ML-r²SCAN gives HgBe3O4 [Pmn21] (temperature: 300 K) a lattice thermal diffusivity αL of 2.77 mm²/s.
ML-r²SCAN predicts that Mg2NBr [R-3m] (temperature: 300 K) has a lattice thermal diffusivity αL of 3.48 mm²/s.
ML-r²SCAN gives Ca2Ni3RuO6 [C2/m] (temperature: 300 K) a lattice thermal diffusivity αL of 2.45 mm²/s.
ML-r²SCAN+U+rVV10 predicts that Cs2VI5 [Fmm2] (temperature: 300 K) has a lattice thermal diffusivity αL of 0.289 mm²/s.